Estimates, from a fitted model

compound | ML-estimated static dielectric constant
tetragonal V4CaLi2O12 (P4/nbm): 9
germanium(II) chloride: 17
Ta2ZrSrO8: 40
Mn0.41Mg0.59MoO4: 7.6
triclinic lithium dimolybdate (P-1): 10
Pb3BiRe6AlO27: 16
V4BaK2O12: 10
Al2SiO6H2: 6.5
Be0.3Mg0.7O: 10
VEuCa2O6: 14
Ti2N2O: 43
Na2SiCdO4: 7.6
NaH3P2O7: 5.2
Ga5SrKO9: 10
FeLaGe2O7: 14
Li2S2O7: 5.9